{"compound": "CdSiP2", "space_group": "I-42d", "system": "Al on Si's site", "method": "ML-HSE06 hybrid DFT", "remark": "further charges may be stable", "transition level below conduction band (0/-1) [eV]": 1.96}
{"compound": "NiThO3", "space_group": "Pnma, orthorhombic", "method": "ML-r2SCAN+U", "magnetisation [T]": 0.000}
{"compound": "Mg5Al5Sn", "space_group": "P-6m2, hexagonal", "method": "ML-r2SCAN meta-GGA", "permittivity at 633 nm (ε2)": 30.3}
{"compound": "TaN (10-10) (P-62m)/AlInP2 (001) [zincblende (100)] stack", "method": "ML-r2SCAN+rVV10", "interface dipole [eV]": 0.06}